crystal, symmetry, case, functional, remark, result
TaCu2Au3, "P4/mmm, tetragonal", -, ML-r2SCAN, -, estimated energy gap 0.00 eV
"SiO2/HfO2 (amorphous, oxide dipole layer with Ce/Lu = 50/50)", -, -, ML-r2SCAN, a learned potential made the glass; this method failed a lab check; the HfO2 is largely crystalline, threshold voltage shift ΔVth -0.368 V
KSrAs, P4/nmm, Pr on K's site, ML-r2SCAN with HSE06 band edges, further charges may be stable; 4f levels left out, (0/+) donor level above the valence band 1.77 eV
YPtZn, "P6_3/mmc, hexagonal", (10-12) surface, ML-RPBE, -, ΔE_H (RPBE) -0.30 eV